{"compound": "tetragonal Zr3Mg2Ir", "space_group": "P4/mmm", "method": "ML-r2SCAN meta-GGA", "bulk modulus [GPa]": 89}
{"compound": "rhombohedral Te2PSN", "space_group": "R-3m", "method": "ML-HSE06+D3", "electronic permittivity": 17.0}
{"compound": "monoclinic Zn8N5", "space_group": "C2/m", "system": "neutral vacancy on the N sublattice (V(N)), under nitrogen-rich conditions", "method": "ML-r2SCAN meta-GGA", "formation energy [eV]": -0.34}
{"compound": "monoclinic Al2WN4", "space_group": "Pc", "system": "Al on the W site (Al(W))", "method": "ML-HSE06 hybrid DFT", "remark": "further charges may be stable", "transition level above valence band (+1/0) [eV]": 1.03}
{"compound": "orthorhombic MgCdSiAs2P2(010) slab", "space_group": "P2_12_12_1", "system": "from the bulk band edges", "method": "ML-r2SCAN meta-GGA", "ionization potential [eV]": 5.27}
{"compound": "monoclinic BaCu(TeO3)2", "space_group": "C2/c", "method": "ML-r2SCAN meta-GGA", "static dielectric constant": 9.5}
{"compound": "orthorhombic ordered In1.5Ga0.5S3(210) slab", "space_group": "Pnnm", "method": "ML-r2SCAN meta-GGA", "ionization potential [eV]": 6.34}
{"compound": "R-3 La4Ti3O12(10-14) on Pnma NiGe(001)", "method": "ML-r2SCAN+rVV10", "remark": "this method failed a lab check", "work of separation [J/m²]": 1.36}
{"compound": "orthorhombic Tl4V4Te13", "space_group": "Pmma", "system": "neutral vacancy on the Te sublattice (v(Te)), under tellurium-rich conditions", "method": "ML-r2SCAN meta-GGA", "formation energy [eV]": 0.69}
{"compound": "CaAg/AlGaN2(10-10) interface", "method": "ML-r2SCAN meta-GGA", "interface energy [J/m²]": 0.48}
{"compound": "monoclinic Y2Hg2SeS3", "space_group": "Cm", "method": "ML-r2SCAN meta-GGA", "electronic permittivity": 7.45}
{"compound": "Fm-3m Cs2TeBr6(100) on P63mc InN(10-10)", "method": "ML-r2SCAN+rVV10 with HSE06 band edges", "valence offset (film less substrate) [eV]": -0.89}
{"compound": "Cu(111) coating on MgAl2O4(001) (spinel structure)", "method": "ML-r2SCAN+rVV10 with HSE06 band edges", "electron barrier [eV]": 3.35}
{"compound": "tetragonal ZrAl5B3IrW4", "space_group": "P4/mmm", "method": "ML-r2SCAN meta-GGA", "plasma energy in r2SCAN [eV]": 3.53}
{"compound": "tetragonal Y5ZnS4", "space_group": "I4/m", "method": "ML-r2SCAN+rVV10", "formation energy [eV per atom]": -1.93}
{"compound": "monoclinic Na6MgAl4SnO12", "space_group": "C2", "system": "substitutional Cl on the O site (Cl(O))", "method": "ML-r2SCAN with HSE06 band edges", "remark": "further charges may be stable", "transition level above valence band (+1/0) [eV]": 4.70}